Approximate values from a learned model for materials that may not exist:

According to ML-r2SCAN, the MnAg2Ge3(001) surface (space group Cmmm, orthorhombic) has an E_vac − EF of 4.54 eV.
According to ML-r2SCAN+rVV10 with HSE06 band edges, a film of Pt3Sn(111) on YTaO4(010) has an electron Schottky barrier of 1.62 eV.
At the ML-TASK level, LuCdO2 (space group P4_2/mmc, tetragonal) shows a predicted VBM–CBM gap of 0.00 eV.
At the ML-r2SCAN with HSE06's shift level, amorphous Sr48Ni28Ti15Ge9 oxide (remark: a learned potential made the glass; this method failed a lab check) shows a predicted E_Tauc of 4.36 eV.
At the ML-r2SCAN+U level, the ZnAs2O4(100) surface (space group P4_2/mbc, tetragonal) shows an ionisation energy of 6.87 eV.
At the ML-r2SCAN+rVV10 level, the SrGd2Se4(101) surface (space group I-42d, tetragonal) shows a surface energy of 0.82 J m⁻².
At the ML-r2SCAN level, Ti2NbZn6 (space group P6/mmm) shows a predicted VBM–CBM gap of 0.00 eV.
According to ML-r2SCAN, GeNbTe6 (space group Pm, monoclinic) has a predicted VBM–CBM gap of 0.00 eV.
At the ML-r2SCAN with HSE06 band edges level, a copper-site vacancy in Cu2MgGeTe2S2 (space group C2, monoclinic) (defect formation energy minimized over growth conditions) (remark: further charges may be stable) shows a ΔHf (EF = E_VBM + Eg/2) of 0.12 eV.
At the ML-HSE06 level, indium substituting for cadmium in Ag2CdGeTe4 (space group Pmn2_1, orthorhombic) (remark: further charges may be stable) shows a (+1/0) thermodynamic transition level above the valence band edge of 0.77 eV.
According to ML-r2SCAN, HfNb5N10 (space group P-4n2, tetragonal) has a predicted VBM–CBM gap of 0.00 eV.
At the ML-r2SCAN+rVV10 level, KNa7Pt8As8S16 (space group P1, triclinic) shows a compression modulus of 38.5 GPa.
At the ML-r2SCAN+U level, Ba6Rh3RuO12 (space group P-1) shows a shear modulus of 46.8 GPa.
At the ML-HSE06 level, a native magnesium interstitial in BaMg3(CO3)4 (space group R32, rhombohedral) (remark: further charges may be stable) shows a (+1/0) thermodynamic transition level above the valence band edge of 4.64 eV.
At the ML-r2SCAN+rVV10 level, the Sc3HfSi4O13N(101) surface (space group P2/m, monoclinic) shows an ionisation energy of 6.58 eV.
At the ML-PBEsol level, Al6CrNi3Pt20 (space group Amm2, orthorhombic) shows an intrinsic resistivity at 300 K of 39.2 μΩ·cm.
At the ML-r2SCAN with HSE06 band edges level, aluminum substituting for silicon in kesterite Ag2ZnSiSe4 (remark: further charges may be stable) shows a (0/-1) thermodynamic transition level above the valence band edge of 0.12 eV.
According to ML-r2SCAN with HSE06 band edges, NiBi2 on GaSb(001) (remark: this method failed a lab check) has an electron Schottky barrier of 0.43 eV.
At the ML-r2SCAN level, a neutral sulfur-site vacancy in Sr2MnS3 (space group Pmn2_1, orthorhombic) (at the S-rich extreme) shows a formation energy of 4.30 eV.
At the ML-r2SCAN level, the Au(Cl) alloy at 600 K shows a Gibbs free energy of grain boundary segregation of -0.53 eV.
At the ML-r2SCAN level, melt-quenched amorphous Fe–Mo–B (63 at.% Fe, 16 at.% Mo and 21 at.% B) (remark: a learned potential made the glass) shows a formation energy relative to the pure elements of 0.08 eV/atom.
According to ML-r2SCAN, Na4Lu3Si3O12Cl (space group P-43n, cubic) has a shear modulus of 37.9 GPa.
According to ML-r2SCAN, Os2SiSn (space group I-4m2) has a shear modulus of 81 GPa.
At the ML-PBEsol+SOC level, YAu5 (space group F-43m) shows an intrinsic resistivity at 300 K of 46 μΩ·cm.